# A fitted model's guesses for possibly hypothetical materials

* NbRuRhGe$_{2}$ (I-4m2): ML-DFT (r2SCAN) imaginary part of the dielectric constant due to interband transitions at 5 eV 10.1
* Sr$_{2}$MgSn (Fm-3m): ML-DFT (r2SCAN) imaginary part of the dielectric constant due to interband transitions at 5 eV 3.12
* Pt$_{2}$Si$_{2}$Al (P-3m1): ML-DFT (r2SCAN) imaginary part of the dielectric constant due to interband transitions at 5 eV 9.4
* WIr$_{9}$Pd$_{2}$ (P4/mmm): ML-DFT (r2SCAN) imaginary part of the dielectric constant due to interband transitions at 5 eV 7.01
* Sr$_{2}$RhPd$_{3}$As$_{4}$ (P-4m2): ML-DFT (r2SCAN) imaginary part of the dielectric constant due to interband transitions at 5 eV 7.03
* Nb$_{2}$Ir$_{5}$AuSe$_{11}$ (P-42m): ML-DFT (r2SCAN) imaginary part of the dielectric constant due to interband transitions at 5 eV 8.43
* La$_{4}$Mn$_{6}$InPt$_{2}$Au$_{3}$ (Fmmm): ML-DFT (r2SCAN) imaginary part of the dielectric constant due to interband transitions at 5 eV 7.26
* La$_{8}$GeSe$_{4}$S$_{3}$ (P-3m1): ML-DFT (r2SCAN) imaginary part of the dielectric constant due to interband transitions at 5 eV 6.28
* Y$_{16}$Mg$_{8}$Ge$_{16}$IrRh$_{7}$ (Pmm2): ML-DFT (r2SCAN) imaginary part of the dielectric constant due to interband transitions at 5 eV 8.6
* Hf2Rh3PdCr2 (P-4m2): ML-DFT (r2SCAN) imaginary part of the dielectric constant due to interband transitions at 5 eV 12.0
* BiCaMgAl (F-43m): ML-DFT (r2SCAN) imaginary part of the dielectric constant due to interband transitions at 5 eV 5.26
* ScHfFePd (P4mm): ML-DFT (r2SCAN) imaginary part of the dielectric constant due to interband transitions at 5 eV 11.0
* FeGaMoCr (F-43m): ML-DFT (r2SCAN) imaginary part of the dielectric constant due to interband transitions at 5 eV 10.1
* TiAs$_{2}$Si (Pnma): ML-DFT (r2SCAN) imaginary part of the dielectric constant due to interband transitions at 5 eV 14.2
* Ni$_{8}$Ag (I4/mmm): ML-DFT (r2SCAN) imaginary part of the dielectric constant due to interband transitions at 5 eV 4.70
* Zr$_{2}$Mo$_{2}$C$_{3}$ (C2/m): ML-DFT (r2SCAN) imaginary part of the dielectric constant due to interband transitions at 5 eV 10.6